Estimates for ideal, clean interfaces

ML-r2SCAN+rVV10 run on hexagonal NbSe2(0001)/cubic Rb2PtCl6(100) junction (remark: this method failed a lab check: work of separation) finished: interfacial work of separation = 0.19 J/m²
ML-r2SCAN+rVV10 run on orthorhombic VB(111)/rhombohedral Y2C(10-14) junction finished: interfacial work of separation = 2.7 J/m²
ML-r2SCAN+rVV10 run on bcc Cr(110)/fcc Au(111) junction finished: interfacial work of separation = 3.54 J/m²
ML-r2SCAN+rVV10 run on P6/mmm LaGa2(10-11) on R-3m B6As(01-12) (remark: this method failed a lab check: work of separation) finished: interfacial work of separation = 2.16 J/m²
ML-r2SCAN+rVV10 run on cubic Ti2C(100)/cubic SrS(100) junction (remark: this method failed a lab check: work of separation) finished: interfacial work of separation = 0.96 J/m²
ML-r2SCAN+rVV10 run on hexagonal Tb(0001)/hexagonal Nb5N6(0001) junction finished: interfacial work of separation = 3.62 J/m²
ML-r2SCAN+rVV10 run on fcc Ag(111)/CdSb-type ZnAs(100) junction (remark: this method failed a lab check: work of separation) finished: interfacial work of separation = 1.15 J/m²
ML-r2SCAN+rVV10 run on fcc Ni(110)/tetragonal Ga2AsP(100) [zincblende (110)] junction (remark: this method failed a lab check: work of separation) finished: interfacial work of separation = 2.92 J/m²
ML-r2SCAN+rVV10 run on Ta(110) on La2SiO5(100) (X1 oxyorthosilicate structure) (remark: this method failed a lab check: a work of adhesion's change between two substrates) finished: interfacial work of separation = 1.53 J/m²
ML-r2SCAN+rVV10 run on RuAl(110) on MoN-ended MoN(11−20) (δ-MoN structure) (remark: this method has passed no lab check, and failed one on pairs that react) finished: interfacial work of separation = 3.85 J/m²
ML-r2SCAN+rVV10 run on Pnma Nb2C(100) on Pm-3n Mo3Si(110) finished: interfacial work of separation = 5.13 J/m²
ML-r2SCAN+rVV10 run on P6/mmm ScB2(0001) on I4/mcm Mo2B(101) finished: interfacial work of separation = 5.73 J/m²